Machine-learning estimates, not calculations

Ge on W's site next to Li on W's site in tungstenite (WS2) [P63/mmc] was studied in estimated HSE06, where its binding energy for all-neutral constituents equals 0.69 eV. Within ML-HSE06, the N_C-Si_C complex in diamond (C) is found to have a binding energy for E_F pinned at the conduction band's bottom of 1.3 eV. Within ML-estimated HSE06, the Ti_Ga-V_Ga complex in zinc-blende GaP is found to have a pair binding energy (Ti_Ga(0) + v_Ga(-3) → Ti_Ga–v_Ga(-3)) of 0.29 eV. A nearest-neighbor pair of interstitial Cr and a Zn vacancy in ZnTe [F-43m] was studied in surrogate HSE06, where its binding energy for v_Zn(-1) + Cr_i(+1) → v_Zn–Cr_i(0) equals 1.48 eV. Within estimated HSE06, interstitial N next to interstitial vanadium (V, which isn't a vacancy) in cubic Y2O3 [Ia-3] is found to have a binding energy Eb (energy released on pairing) for neutral pair from neutral constituents of 3.61 eV. The Be_Mo-Se_S complex in molybdenite (MoS2) [P63/mmc] was studied in surrogate HSE06, where its Fermi-level-dependent binding energy at the conduction band's bottom equals 0.07 eV. Within ML-estimated HSE06, a nearest-neighbor pair of N substituting for O and Lu on the Hf site in monoclinic HfO2 is found to have a binding energy (attraction positive) for Lu_Hf(-1) + N_O(-1) → Lu_Hf–N_O(-2) of -0.42 eV. A complex of germanium at a silicon site and a strontium atom occupying a silicon site in alpha-quartz SiO2 was studied in ML-predicted HSE06, where its energy released by the reaction Ge_Si(0) + Sr_Si(-1) → Ge_Si–Sr_Si(-1) equals 0.22 eV. Within ML-estimated HSE06, La on Al's site next to P on O's site in α-Al2O3 is found to have a binding energy with pair and constituents neutral of 0.5 eV. A complex of zirconium replacing a gallium atom and a N_i interstitial in β-Ga2O3 was studied in surrogate HSE06, where its fixed-charge binding energy (q = +3) equals -0.98 eV. Within ML-predicted HSE06, a nearest-neighbor pair of zirconium replacing an indium atom and a lanthanum atom occupying an indium site in CuAu-I ordered InGaAs2 (an ordered alloy) is found to have a binding energy (positive if they attract) (between neutral defects) of 0.03 eV. O on the C sublattice paired with a single In atom replacing C at nearest-neighbour distance in 4H-SiC was studied in ML-estimated HSE06, where its fixed-charge binding energy (q = -1) equals 1.35 eV. A single C atom replacing B and Cr at an interstitial site on neighbouring sites in cubic BN was studied in ML-HSE06, where its defect-pair binding energy for C_B(0) + Cr_i(0) → C_B–Cr_i(0) equals 2.84 eV. The In-on-Zr substitution and one La atom in place of a host Hf atom side by side in HfZrO4 [Pc] (an ordered alloy) was studied in surrogate HSE06, where its energy lowering upon pairing, In_Zr(0) + La_Hf(0) → In_Zr–La_Hf(0) equals 0.9 eV. Within ML-HSE06, Al at a Zr site next to Ba substituting for Zr in monoclinic ZrO2 is found to have a binding energy at E_F = the conduction band's bottom of 0.57 eV. Within ML-HSE06, B on Si's site next to Sn on Si's site in sinoite (Si2N2O) is found to have an energy released by the reaction B_Si(0) + Sn_Si(0) → B_Si–Sn_Si(0) of 0.42 eV. Within surrogate HSE06, the 1NN complex of the Mn_Ga substitutional defect with a single Ga atom replacing N in wurtzite GaN [P63mc] is found to have a defect-pair binding energy for Ga_N(+1) + Mn_Ga(-1) → Ga_N–Mn_Ga(0) of 2.2 eV. Within ML-estimated HSE06, the Y_Ti-Na_i pair in anatase TiO2 is found to have a binding energy evaluated at the host's own trapped hole's level of 0.02 eV. Within ML-estimated HSE06, the Sc_B-Te_As pair in zinc-blende BAs is found to have a pair binding energy for a Fermi level at mid-gap of 0.09 eV. Within surrogate HSE06, C at an interstitial site and a single N atom replacing Ge side by side in germanium is found to have a binding energy (positive if they attract) (between neutral defects) of 2.71 eV. Li in place of one Ga atom beside Ge on the Ga site in crystalline InGaZnO4, with Ga and Zn ordered in rows was studied in ML-estimated HSE06, where its binding energy of the -1 complex equals 0.9 eV. Within ML-HSE06, the first-neighbour pair formed by an interstitial H atom and Y on the Al sublattice in rhombohedral LaAlO3 [R-3c] is found to have a neutral complex dissociation energy of 0.19 eV. One Li atom in an interstitial position and substitutional Zn on the In site on neighbouring sites in zinc-blende InP was studied in estimated HSE06, where its energy gain upon Zn_In(-1) + Li_i(+1) → Zn_In–Li_i(0) equals 0.45 eV. A nearest-neighbor pair of a Co_i interstitial and substitutional N on the O sublattice in rock-salt MgO was studied in surrogate HSE06, where its binding energy (positive if they attract) (N_O(-1) + Co_i(0) → N_O–Co_i(-1)) equals 0.44 eV.